Estimated by a model fitted to DFT

We ran ML-estimated r2SCAN on the interstitial Mo atom carrying total charge +3 in Cu2O (cuprite) and found that its hopping barrier for long-range diffusion is 0.93 eV.
We ran ML-estimated r2SCAN on the 0 state of the Ge_Cd-V_Cd pair in zinc-blende CdTe and found that its migration barrier is 1.77 eV.
We ran ML-HSE06 on Fe_int^0 in GaAs (F-43m) (zinc-blende) and found that its kinetic barrier to long-range diffusion is 0.51 eV.
We ran ML-r2SCAN on P(i) with charge -1 in rutile GeO2 and found that its migration barrier is 1.47 eV.
When Co_int, q = +3 in YF3 (Pnma) (orthorhombic) is calculated with ML-predicted HSE06, the energy barrier for diffusion (excluding formation) is 1.97 eV.
When Bi_i^+3 in tetragonal ZrO2 is calculated with ML-HSE06, the migration energy is 2.16 eV.
When Zr_i(0) in wurtzite GaN is calculated with ML-HSE06, the diffusion barrier is 1.72 eV.
When vanadium migration by the interstitial mechanism in ZnO (P63mc) (wurtzite, charge +1) is calculated with ML-predicted r²SCAN, the migration barrier is 1.01 eV.
When N substituting C and migrating via a C vacancy, q = +1 in 4H-SiC is calculated with ML-predicted r2SCAN, the migration barrier is 4.09 eV.
We ran ML-predicted r2SCAN on Ti_Si with a neighbouring V_Si in CoSi2 (fluorite-type) and found that its migration barrier is 1.95 eV.
When the Be_Ta–V_Ta complex in TaC (rock-salt) is calculated with estimated r2SCAN, the migration enthalpy is 4.19 eV.
We ran ML-predicted HSE06 on the Fe_Ge-V_Ge pair with charge +3 in Ge (Fd-3m) (diamond-cubic) and found that its migration barrier is 1.14 eV.
When the +1 state of diffusing Re interstitials in Al2O3 (C2/m) (θ-phase) is calculated with ML-predicted r2SCAN, the migration barrier is 0.96 eV.
We ran ML-r2SCAN on S migration by the interstitial mechanism in C (Fd-3m) (diamond-cubic, charge -2) and found that its activation energy for migration is 3.84 eV.
When W_Ga with a neighbouring V_Ga carrying total charge -2 in GaSb (F-43m) (zinc-blende) is calculated with ML-predicted HSE06, the hopping barrier for long-range diffusion is 1.98 eV.
When the +1 state of K on interstitial sites in cubic BN is calculated with ML-HSE06, the migration enthalpy is 1.63 eV.
When the W interstitial [+3] in bixbyite Y2O3 is calculated with ML-estimated HSE06, the rate-limiting migration barrier is 2.25 eV.
We ran ML-r2SCAN on Ba migration by the interstitial mechanism in Si (Fd-3m) (diamond-cubic, charge +2) and found that its migration barrier is 1.6 eV.
We ran surrogate HSE06 on interstitially diffusing Pd, q = +1 in ZnTe (zinc-blende) and found that its long-range migration barrier is 0.29 eV.
When interstitial I atoms, q = +3 in HfSiO4 (zircon-type) is calculated with ML-r2SCAN, the migration barrier is 1.35 eV.
We ran ML-predicted r2SCAN on interstitially diffusing Cu in charge state +1 in bixbyite Sc2O3 and found that its diffusion barrier is 0.83 eV.
When vacancy-assisted K on Ti sites (with V_Ti) in TiC (Fm-3m) (rock-salt) is calculated with ML-predicted r2SCAN, the activation energy for migration is 4.72 eV.
When substitutional As on the Y sublattice diffusing with a Y vacancy in charge state -1 in rhombohedral YOF is calculated with ML-predicted r2SCAN, the migration barrier is 3.13 eV.
We ran ML-r2SCAN on W migration by the interstitial mechanism in MoS2 (P63/mmc) (bulk 2H, charge +6) and found that its migration energy is 1.67 eV.